Machine-learning estimates, not calculations

Task: estimate the surrogate r2SCAN+rVV10 result for P4/nmm CaHBr(001) on I-42d CuInSe2(101).
Answer: work of separation 0.16 J/m2

Task: estimate the surrogate r2SCAN+rVV10 result for trigonal GeO2 (01-11) on top of K2Te (110).
Answer: work of separation 1.24 J/m2

Q: What does surrogate r2SCAN+rVV10 give for P4/mbm Ta3B2(110) on Imma Zn2SnO4(100) [spinel (110)] (remark: this method failed a lab check: work of separation)?
A: The work of separation is 3.48 J/m2.

Q: What does surrogate r2SCAN+rVV10 give for Pd (110) on top of V3Si (100)?
A: The work of separation is 4.99 J/m2.

Task: estimate the surrogate r2SCAN+rVV10 result for CaO (100) on top of Al5C3N (0001).
Answer: work of separation 0.81 J/m2

Task: estimate the surrogate r2SCAN+rVV10 result for Re (10-11) on top of NdNbO4 (010) (remark: this method failed a lab check: work of separation).
Answer: work of separation 1.7 J/m2

Q: What does surrogate r2SCAN+rVV10 give for ZrNi3 (0001) on top of YCo5 (11-21)?
A: The work of separation is 3.89 J/m2.

Q: What does surrogate r2SCAN+rVV10 give for YPd3 (100) on top of ThNi2 (0001)?
A: The work of separation is 3.51 J/m2.

Q: What does surrogate r2SCAN+rVV10 give for W (110) on top of SnO2 (100) (rutile structure) (remark: this method failed a lab check: a work of adhesion's change between two substrates)?
A: The work of separation is 3.36 J/m2.

Task: estimate the surrogate r2SCAN+rVV10 result for Mg2Ge (110) on top of cubic LaAlO3 (110).
Answer: work of separation 1.42 J/m2

Q: What does surrogate r2SCAN+rVV10 give for CoGa (110) on top of Ti3AlC (111)?
A: The work of separation is 3.88 J/m2.

Task: estimate the surrogate r2SCAN+rVV10 result for P213 RhSi(100) on Pm-3m Ba3SnO(100).
Answer: work of separation 1.78 J/m2